However they are worded, all statements below give machine-learned estimates of the named method's results, not calculations or measurements. Some random noise has been added.

The surrogate HSE06 number for the neutral-pair binding energy of one Se atom in place of a host N atom and one Ni atom in an interstitial position in adjacent positions in the BN (F-43m) lattice is about 1.25 eV.
Within the surrogate HSE06 approximation, the pairing energy (isolated neutral defects minus neutral pair, positive if bound) for the O_i defect and a single Ta atom replacing Mo side by side in bulk 2H-MoS2 takes the value 0.4 eV.
The pair binding strength (energy by which the neutral pair lies below its separate neutral constituents) for Nb occupying one C site and substitutional Mn on the C site side by side in diamond, according to surrogate HSE06, is 4.3 eV.
In surrogate HSE06, the neutral-pair binding energy (positive when the pair is more stable than its separate neutral parts) associated with cubic BN with C on the N sublattice sitting right next to substitutional In on the B site is 0.72 eV.
With the surrogate HSE06 functional, the binding energy (cost of moving the two defects far apart, all species neutral) for a defect pair in InGaAs2 with one F atom in place of a host As atom next to substitutional Br on the As site works out to 1.1 eV.
Here the defect-pair binding energy for a defect pair in hafnon, HfSiO4 with interstitial C next to an extra Ru atom between lattice sites (remark: all defects neutral) is given by surrogate HSE06 as 4.6 eV.
Result for a single P atom replacing Ga in the first coordination shell of a single C atom replacing O in β-Ga2O3, surrogate HSE06 level, binding energy (drop in energy from two distant neutral defects to one neutral pair): about 1.97 eV.
For a complex of La on the Zr sublattice and an interstitial Nb atom at nearest-neighbour separation in monoclinic ZrO2, the binding energy (neutral pair relative to its separate neutral parts, positive if bound) expected from surrogate HSE06 is about 4.8 eV.
Within the surrogate HSE06 approximation, the defect-pair binding energy for Zr at a site normally held by In next to the Se_P substitutional defect in zinc-blende InP (remark: all defects neutral) takes the value about 0.1 eV.
Property: binding energy (separated minus paired, all defects neutral); system: a defect pair in Hf0.5Zr0.5O2 in hafnia's polar orthorhombic form, with Hf and Zr in alternate (001) planes with one Si atom in place of a host Zr atom next to a vacancy on the Hf sublattice; surrogate HSE06 value: about 0.5 eV.
For reference, the surrogate HSE06 binding energy (cost of moving the two defects far apart, all species neutral) for one Ti atom in place of a host Be atom and B at an interstitial site in adjacent positions in the wurtzite BeO lattice is 0.46 eV.
In the surrogate HSE06 description of W substituting for Zr paired with a single Sr atom replacing Zr at nearest-neighbour distance in monoclinic ZrO2, the pair stabilization energy (energy saved by combining two neutral defects into a neutral complex) is about 1.8 eV.
This section concerns a complex of interstitial O and the Ga monovacancy at nearest-neighbour separation in InGaAs2 (P-4m2) (remark: all defects neutral), whose binding energy in surrogate HSE06 is 0.9 eV.
For one As atom in place of a host Si atom and an interstitial Au atom side by side in α-quartz SiO2, the surrogate HSE06 defect binding energy (pair and separate parts all uncharged, positive means bound) is about 4.0 eV.
What does surrogate HSE06 give for the binding energy (separated minus paired, all defects neutral) of O at a site normally held by S as a nearest neighbour of interstitial Fe in bulk 2H-MoS2? 0.0 eV.
The entry for a defect pair in GeO2 (P3121) with Ti at a site normally held by Ge next to P occupying one O site (remark: all defects neutral) records the surrogate HSE06 pair binding energy as about -0.8 eV.
Estimated binding energy for In2O3 with the Li-on-In substitution sitting right next to the Au-on-In substitution (remark: all defects neutral) (surrogate HSE06): about 1.61 eV.
